# A fitted model's guesses for real and hypothetical materials (not simulated directly)

ML-G0W0 with spin-orbit coupling run on ZnAl2GeN4 (space group I-42m, no. 121) finished: predicted band gap Eg = 4.76 eV
ML-HSE06 run on ordered Mg0.875Cd0.0625Zn0.0625O (space group Pmmm, no. 47) finished: predicted band gap Eg = 4.28 eV
ML-HSE06 run on Na5TbMo4O16 (space group I4_1/a, no. 88) (remark: 4f levels left out) finished: predicted band gap Eg = 5.42 eV
ML-HSE06 run on ordered Rb4Na1.2Li0.8BiSb (space group Pmn2_1, no. 31) finished: predicted band gap Eg = 0.87 eV
ML-HSE06 run on NH4AuBr3 (space group Pmc2_1, no. 26) finished: predicted band gap Eg = 0.45 eV
ML-HSE06 run on Pb3TiTaO7 (space group Pmm2, no. 25) finished: predicted band gap Eg = 0.34 eV
ML-HSE06 run on C7H5Cl2NO (space group P-3m1, no. 164) finished: predicted band gap Eg = 4.05 eV
ML-HSE06 run on Ba2SbO6 (space group Pc, no. 7) finished: predicted band gap Eg = 3.24 eV
ML-HSE06 run on Li5Ac5Si4N12 (space group P-4b2) finished: predicted band gap Eg = 3.07 eV
ML-HSE06 run on La3Al3Te8 (space group I41/a) finished: predicted band gap Eg = 1.22 eV
an ML model of an optimally tuned hybrid with spin-orbit coupling run on AgCd2AlS4 (space group I-4, no. 82) finished: predicted band gap Eg = 2.94 eV
ML-DD-RSH-CAM with spin-orbit coupling run on In4Bi2Te6Se3 (space group Fmmm, no. 69) finished: predicted band gap Eg = 0.50 eV
ML-HSE06 run on Cd6GeTe8 (space group Imm2, no. 44) finished: predicted band gap Eg = 0.77 eV
ML-HSE06 run on Rh5Te8 (space group F-43m, no. 216) finished: predicted band gap Eg = 0.00 eV
ML-HSE06+D3 run on TlAl7P8Se32 (space group P2, no. 3) finished: predicted band gap Eg = 2.11 eV
ML-HSE06 run on Ca11Si6Cu6 (space group P2_1/c, no. 14) finished: predicted band gap Eg = 0.00 eV